Estimates from a network trained on simulations for real and hypothetical materials (not simulated directly).

According to ML-DD-RSH-CAM, C_O in trigonal dysprosium oxide (Dy2O3) (space group P-3m1, No. 164) (remark: further charges may be stable; 4f levels left out) has a (-/0) charge transition level above the VBM of 3.7 eV.
At the ML-r2SCAN with HSE06 band edges level, O on Zn's site in Zn2SeO5 (space group C2/c) (remark: further charges may be stable) shows a (-/0) charge transition level above the VBM of 2.2 eV.
According to ML-HSE06, V_Ga in orthorhombic potassium metagallate (KGaO2) (space group Pna21, No. 33) (remark: further charges may be stable) has a (-/0) charge transition level above the VBM of 2.1 eV.
At the ML-r2SCAN with HSE06 band edges level, Fe_Ga in monoclinic gold gallium sulfide AuGaS2 (space group Cc, No. 9) (remark: further charges may be stable) shows a (-/0) charge transition level above the VBM of 0.8 eV.